Estimates, from a fitted model

Columns: ML-estimated bandgap [eV]; ML-estimated highest optical phonon frequency [cm^-1]; ML-estimated volume modulus [gigapascals]; ML-estimated heat of formation [eV per atom]
GaCdO2 = 2.4 640 134 -1.7
Cs2NaCaCl6 = 7.1 280 21.8 -2.4